Surrogate-model predictions for materials that may not exist (not calculations):

Task: estimate the ML-r²SCAN result for a ZrNi/InGaAs2(001) Schottky junction.
Answer: interface energy per unit area -0.22 J m⁻²

Task: estimate the ML-r2SCAN+rVV10 result for Ga5Ge49As29Se17 glass (at.%) (remark: a learned potential made the glass).
Answer: formation energy E_f 0.01 eV/atom

Task: estimate the ML-r²SCAN result for the (10-1) surface of GeAl2P4O11 [C2].
Answer: ionization energy 6.42 eV

Task: estimate the ML-r²SCAN result for Fr2KPu3O12 [No. 166].
Answer: mh* 6.4 mₑ

Q: What does ML-r2SCAN with HSE06 band edges give for a VIr/N-terminated diamond(001) Schottky junction (remark: this method failed a lab check)?
A: The Schottky barrier height for electrons is 3.33 eV.

Q: What does ML-r²SCAN give for Br in the Ti matrix (T = 600 K)?
A: The free energy of grain boundary segregation is -0.54 eV.

Q: What does ML-r2SCAN+rVV10 give for a (11-20) slab of Ta3Ti2 [No. 167]?
A: The vacuum work function is 4.35 eV.

Q: What does ML-r2SCAN+rVV10 give for Si0.57B0.35Mg0.08O0.54N0.81 glass (remark: a learned potential made the glass)?
A: The elastic modulus (E) is 143 GPa.

Task: estimate the ML-r2SCAN+rVV10 result for Zn and Hg on each other's sites in HgZn3Se4 [P-43m] (charge: 0).
Answer: formation energy of a pair of neighbouring anti-site defects -0.05 eV

Q: What does ML-HSE06 give for tungsten oxytetrachloride (WOCl4) [No. 79]?
A: The high-frequency relative permittivity is 3.86.

Task: estimate the ML-r2SCAN+U result for K4CaAm3O12 [No. 229].
Answer: formation energy -2.33 eV/atom

Task: estimate the ML-r2SCAN+rVV10 result for Rb6HgS4 [No. 186] (evaluated at temperature T = 300 K).
Answer: κL (isotopically pure) 0.63 W/(m·K)

Task: estimate the ML-r²SCAN result for a C49-TiSi2/β-Ga2O3(-201) Schottky junction.
Answer: interface energy per unit area -1.79 J m⁻²

Task: estimate the ML-r2SCAN with HSE06 band edges result for an As vacancy defect in BaPb2(AsO4)2 [No. 14] (remark: further charges may be stable).
Answer: transition level ε(1+/0) measured from the VBM 1.79 eV

Q: What does ML-r2SCAN+D4 give for the (100) surface of Sb2S3 [Pnma]?
A: The ionization energy is 5.64 eV.

Q: What does ML-r²SCAN give for a crystalline CaNb/ZrO2 stack (remark: a learned potential made the glass)?
A: The unrelaxed work of adhesion is 3.80 J m⁻².